Crystal  Symmetry  Case  Method  Remark  Result
Li7Ga2H7N2  C2/m  -  ML-DFT (r2SCAN)  -  V/N 10.15 Å^3/atom
Zr3Sb2At4PdPt2  C2  -  ML-DFT (r2SCAN)  -  electronic contribution to the polarizability 62.3 Å³ per formula unit
Ac4As3S  Cmmm  -  ML-r²SCAN+rVV10  -  density of states at the Fermi energy 0.245 per eV per atom
La3PuO8  Cmcm  -  ML-r²SCAN+U  -  ΔE to next CB (same spin) 0.01 eV
Hf3TaAl6Ga2Co12  P4mm  -  ML-DFT (r2SCAN)  -  minimum reflectance of the dip 44.3 %
HfTaN  P4/nmm  -  ML-DFT (r2SCAN)  -  width of the photon-energy range with hyperbolic dispersion 0.000 eV
C15H14N2OTe  P-1  -  ML-hybrid DFT (HSE06)  -  predicted minimum direct band gap 2.41 eV
Ca3Al2N4  C2/c  N_i center, in the growth that favours it most  ML-r²SCAN with HSE06 band edges  further charges may be stable  E_f(q = 0, E_F = E_VBM) 3.01 eV
La2ScZrP4  P2/m  -  ML-DFT (r2SCAN)  -  resistivity × MFP along the best axis 24.7 ×10⁻¹⁶ Ω m²
Sr2Mg5Cu3RuRh  P-4m2  -  ML-DFT (r2SCAN)  -  −ε_1/ε_2 at 633 nm 0.62
Pd4Co5Pt  Cm  -  ML-DFT (r2SCAN)  -  imaginary dielectric function ε_2 (interband only) at 2 eV 23.4
Ca2MgAg2  P4/mbm  -  ML-DFT (r2SCAN)  -  imaginary dielectric function ε_2 (interband only) at 0.5 eV 79
Y5B4C4S5  Cmce  -  ML-r²SCAN+rVV10  -  modulus of elasticity 172 GPa
LiP2O5  Cmc2_1  -  ML-r²SCAN+U and HSE06  -  maximum g_33 over all directions 140 mV m/N
Ag20IrAs3S16F8  Cm  -  ML-DFT (r2SCAN)  -  cohesive energy of the solid 3.13 eV/atom
HgAs2  Pna2_1  -  ML-DFT (r2SCAN)  -  P-wave velocity V_P 3.21 km s⁻¹